# Output of a DFT surrogate for possibly hypothetical materials (not calculations)

| compound | space group | theory | result |
|---|---|---|---|
| ZrWNb₂ | P4/mmm | ML-DFT (r2SCAN) | estimated band gap with spin-orbit coupling 0.00 eV |
| PdLiIO₆ | P312 | ML-DFT (r2SCAN) | hole mass (in the ab plane) 4.1 m_e |
| BaZr3V4Co4Ru4 | P4mm | ML-DFT (r2SCAN) | largest spin moment within a sphere 1.54 μB |
| NiSbPS₂F₄ | P4/nmm | ML-DFT (r2SCAN) | cohesive energy with spin-orbit coupling 3.72 eV/atom |
| AuSeF | P3m1 | ML-r²SCAN+rVV10 and r²SCAN | largest shear thickness coupling k2 5.0 % |
| TiNiB₆MoAu | P3̄m1 | ML-DFT (r2SCAN) | interband ε2 (1.25 eV) 31.5 |
| (0 0 1) Mn₂YB₂ surface | I4/mmm | ML-DFT (r2SCAN) | tensile surface stress averaged over directions 0.95 N/m |
| Y6Ag8Ge9Pd3 | P21/m | ML-DFT (r2SCAN) | lowest plasmon 13.7 eV |